# ML estimates for real and hypothetical materials (not calculations)

We ran ML-r2SCAN on orthorhombic BaXe5F22P2 (Fmmm) (remark: without LO-TO splitting) and found that its maximum zone-center phonon frequency (no LO-TO splitting) is 818 cm^-1. When SrYAgTe2Se (Cmcm) is calculated with ML-r2SCAN+rVV10 (remark: without LO-TO splitting), the maximum zone-center phonon frequency (no LO-TO splitting) is 176 cm^-1. We ran ML-r2SCAN on rhombohedral Gd4Sr3O9 (R3) (remark: without LO-TO splitting) and found that its maximum zone-center phonon frequency (no LO-TO splitting) is 617 cm^-1. We ran ML-r2SCAN+rVV10 on monoclinic IrBi3S6 (P21/m) (remark: without LO-TO splitting) and found that its maximum zone-center phonon frequency (no LO-TO splitting) is 343 cm^-1.